Output of a DFT surrogate

When the BiNi<sub>3</sub>Ce<sub>3</sub>Na<sub>6</sub>Cl<sub>4</sub>O<sub>13</sub> (111) surface (Cm) is calculated with ML-RPBE, the E<sub>ads</sub>(C) from RPBE is 3.46 eV.